Estimates for ideal, clean interfaces

RuAl (110) in contact with corundum-type In<sub>2</sub>O<sub>3</sub> (0001); estimated r2SCAN+rVV10 (remark: this method failed a lab check: a work of adhesion's change between two substrates); interface separation energy 1.69 J m-2
NbRu (111) deposited on Ga<sub>4</sub>GeO<sub>8</sub> (20-1); estimated r2SCAN+rVV10 (remark: this method failed a lab check: work of separation); work of separation per unit area 1.52 J m-2